Rough figures, taken from calculations and perturbed at random

compound; space group; case; method; remark; result
hexagonal La2O3; P-3m1; Y on La's site next to interstitial H; approximate hybrid DFT (HSE06); -; binding energy (positive if they attract) (Y_La(0) + H_i(-1) → Y_La–H_i(-1)) 0.03 eV
m-HfO₂; -; vacancy–Sn complex (Vac_Hf–Sn_Hf); approximate hybrid DFT (HSE06); "the host may rearrange around Sn_Hf–v_Hf(-1); Sn_Hf–v_Hf can rearrange into a lower defect; the host may rearrange around v_Hf(-1)"; binding energy (positive if they attract) (Sn_Hf(0) + v_Hf(-1) → Sn_Hf–v_Hf(-1)) 0.17 eV
beta-Ga₂O₃; -; Li–C complex (Liᵢ–C_O); approximate hybrid DFT (HSE06); -; binding energy (positive if they attract) (Fermi level at mid-gap) -0.71 eV
cubic diamond (C); -; O–B complex (O_C–B_C); approximate hybrid DFT (HSE06); -; binding energy (positive if they attract) (B_C(-1) + O_C(0) → B_C–O_C(-1)) 1.44 eV
diamond-cubic Ge; Fd-3m; interstitial H next to interstitial O; approximate hybrid DFT (HSE06); -; binding energy (positive if they attract) (H_i(+1) + O_i(0) → H_i–O_i(+1)) 0.89 eV
c-Si; -; Si–Pt complex (Siᵢ–Pt_Si); approximate hybrid DFT (HSE06); Pt_Si–Si_i(0) has rearranged away from the named sites; binding energy (positive if they attract) (between neutral defects) 4.05 eV
ordered Hf₀.₅Zr₀.₅O₂; Pc, No. 7; Y–La complex (Y_Hf–La_Zr), atomically ordered alloy; approximate hybrid DFT (HSE06); -; binding energy (positive if they attract) (La_Zr(-1) + Y_Hf(-1) → La_Zr–Y_Hf(-2)) -0.05 eV
wurtzite GaN; P63mc; Mg on Ga's site next to P on N's site; approximate hybrid DFT (HSE06); Mg_Ga–P_N can rearrange into a lower defect; binding energy (positive if they attract) (Fermi level at the conduction band's bottom) 0.22 eV